Formula & Symmetry & Functional & Remark & Highest phonon wavenumber at q = 0 (without LO–TO splitting) [1/cm] \\
\hline
KAg2Cl3 & P3 & ML-r2SCAN+rVV10 & without LO-TO splitting & 225 \\
Pt₉Ir₃Mn₁₆O₄₀ & Cmce & ML-r2SCAN & without LO-TO splitting & 693 \\
SiBrCl₂ & I-4 & ML-r2SCAN & without LO-TO splitting & 596 \\
TiVP₂O₈ & P1 & ML-PBEsol+U & without LO-TO splitting & 1153 \\
K₃As₂Br₆Cl₃ & P-3m1 & ML-r2SCAN+rVV10 & without LO-TO splitting & 287 \\
ThPbBa₂O₆ & R-3 & ML-HSE06 & without LO-TO splitting & 687 \\
La3ZnInS7 & P63 & ML-r2SCAN & without LO-TO splitting & 367 \\
HgMn3Cl8 & F-43m & ML-r2SCAN+U+rVV10 & without LO-TO splitting & 270 \\
FeCsI₃ & C2/c & ML-r2SCAN+U+rVV10 & without LO-TO splitting & 179 \\
BiAs₃Se₆ & P2₁/m & ML-r2SCAN & without LO-TO splitting & 247 \\
Ti₃Pb₂O₈ & C2/m & ML-r2SCANh & without LO-TO splitting & 695 \\
GeCo₃F₈ & C222 & ML-r2SCAN+U & without LO-TO splitting & 525 \\
β-CaB₄O₇ & - & ML-r2SCAN & without LO-TO splitting & 1328 \\
YSr₂SbO₆ & I4/m & ML-r2SCAN & without LO-TO splitting & 757 \\
GaFeNiO₄ & P4₁22 & ML-r2SCAN+U & without LO-TO splitting & 701 \\
OsNaH₂Br₈ & C2/m & ML-r2SCAN+rVV10 & without LO-TO splitting & 1228 \\
CaLi6O8 & Fm-3m & ML-r2SCAN & without LO-TO splitting & 850 \\
Th7Zr3Cu14Ni4Ge16 & I4/mmm & ML-r2SCAN & without LO-TO splitting & 273 \\
MnTi₃P₆O₂₄ & R3 & ML-r2SCAN+U & without LO-TO splitting & 1225 \\
Zn₂Y₈Gd₂S₁₂O₅ & Pc & ML-r2SCAN & without LO-TO splitting & 531 \\
K2MnU3O11 & R-3c & ML-r2SCAN+U & without LO-TO splitting & 798 \\
Na3PaSe4 & Cmmm & ML-r2SCAN+rVV10 & without LO-TO splitting & 230 \\
Mg3Ti2NiSb2 & Pmmm & ML-r2SCAN & without LO-TO splitting & 323 \\
Sr4La3YO10 & P21/c & ML-r2SCAN & without LO-TO splitting & 555 \\
ScIr3Ga7 & P-3m1 & ML-r2SCAN & without LO-TO splitting & 263 \\
KZnMoF6 & Imma & ML-r2SCAN+U & without LO-TO splitting & 588 \\
As2Te2Se & R-3m & ML-r2SCAN+rVV10 & without LO-TO splitting & 217 \\
AuCsBr₃ & I4/mmm & ML-r2SCAN+rVV10 & without LO-TO splitting & 239 \\
PdCs₂F₄ & P4/mmm & ML-r2SCAN & without LO-TO splitting & 525 \\
ZnGaSb3TeSe3 & C2/m & ML-r2SCAN+rVV10 & without LO-TO splitting & 261 \\
TaDyCa₂O₆ & P2₁/c & ML-r2SCANh & without LO-TO splitting & 809 \\
MnZr2BiO8 & C2/m & ML-r2SCAN+U & without LO-TO splitting & 749 \\